Predictions of a model fitted to DFT for known or invented materials (not calculations)

With ML-DFT (r2SCAN), we obtain for ScTi₂VN₂(001) surface (No. 38) a work function Φ of 2.78 eV.

With ML-RPBE, we obtain for the (001) surface of BiSbW3Se2S7 (P2/m) a RPBE-calculated hydrogen adsorption energy ΔE_H* of 0.45 eV.

With ML-DFT (r2SCAN), we obtain for the (10-13) surface of La2Ga3Sb (P3m1) a surface energy per unit area of 0.92 J/m2.

With ML-DFT (r2SCAN), we obtain for Sc₂NiGe₂(001) surface (No. 12) a work function Φ of 3.86 eV.

With ML-r2SCAN+rVV10, we obtain for IrTaNbO₇ (No. 8) an estimated E_g of 0.00 eV.

With ML-DFT (r2SCAN), we obtain for AgYSnS4 (Imma) an electronic contribution to the dielectric constant of 7.48.

Calculations on amorphous La39Zr25Hf25Sc11 oxide with ML-r2SCAN+rVV10 (remark: a learned potential made the glass) yield a Young's modulus (Y) of 111 GPa.

With ML-hybrid DFT (HSE06), we obtain for P on S's site in Ag2CdGeS4 (Pmn21) (remark: further charges may be stable) an acceptor ionization energy (0/-1) of 0.96 eV.

Calculations on Lu₃ZnAs₃Te(001) surface (No. 129) with ML-r2SCAN+rVV10 yield a work function Φ of 4.99 eV.

Calculations on Mg₄Bi₆O₁₃(011) surface (No. 38) with ML-r2SCAN+rVV10 yield a VBM depth below vacuum of 5.54 eV.

Calculations on RbAuGe (No. 63) with ML-hybrid DFT (HSE06) yield an electronic contribution to the dielectric constant of 8.9.

With ML-r2SCAN with HSE06 band edges, we obtain for the CdSe(0001)/Ca₅Sb₃ interface (remark: this method failed a lab check) an E_c − E_F at the interface of -0.49 eV.